Output of a DFT surrogate for real and hypothetical materials (not first-principles results)

ML-HSE06 run on YAl3(BO3)4 (yttrium aluminum borate) (space group R32), Zr at the Y position (remark: further charges may be stable) finished: (0/-1) thermodynamic transition level above the valence band edge = 6.52 eV
ML-HSE06 run on Zn2As2O7 (space group C2/c), S on O's site (remark: further charges may be stable) finished: (0/-1) thermodynamic transition level above the valence band edge = 3.81 eV